Approximate values: calculated results with some random noise added.

If approximate r²SCAN+rVV10 with HSE06 band edges is used for a hexagonal SrAs(10-10)/monoclinic SrBi2O4(100) stack, the resulting barrier height for electrons going from the substrate to the film is about -0.59 eV.
Note on a tetragonal BaO2(001)/rhombohedral CaPtF6(11-20) stack: barrier height for electrons going from the substrate to the film with approximate r²SCAN+rVV10 with HSE06 band edges is 1.86 eV.
The barrier height for electrons going from the substrate to the film for R-3 Ba2BiSbO6(10-14) on F-43m BeSe(110), according to approximate r²SCAN+rVV10 with HSE06 band edges, is about -1.20 eV.
Next is an orthorhombic SrBi2Ta2O9(100)/trigonal BaMg2As2(0001) stack, where approximate r²SCAN+rVV10 with HSE06 band edges puts the barrier height for electrons going from the substrate to the film at -0.27 eV.
Approximate r²SCAN+rVV10 with HSE06 band edges puts the barrier height for electrons going from the substrate to the film for a hexagonal CaIn2P2(10-10)/cubic LiAlSi(110) stack at 0.51 eV.
Next is a cubic InAs(111)A/trigonal MgBe2N2(0001) stack, where approximate r²SCAN+rVV10 with HSE06 band edges puts the barrier height for electrons going from the substrate to the film at -3.9 eV.
In approximate r²SCAN+rVV10 with HSE06 band edges, the barrier height for electrons going from the substrate to the film associated with Fm-3m SrTe(100) on R-3c AlF3(10-14) is about -1.15 eV.
Entry for P3121 Te(10-10) on Pm-3m BaZrO3(100): approximate r²SCAN+rVV10 with HSE06 band edges barrier height for electrons going from the substrate to the film = about -1.55 eV.
For Cmcm CsCuO(110) on P63/mmc CuAlO2(11-20), the barrier height for electrons going from the substrate to the film at the approximate r²SCAN+rVV10 with HSE06 band edges level of theory is about 1.04 eV.
